Properties predicted by machine learning (not first-principles results)

monoclinic CoNbF6 (C2/c, #15) (T = 300 K) was studied in ML-r2SCAN+U, where its isotopically pure lattice thermal conductivity equals 2.39 W/(m K).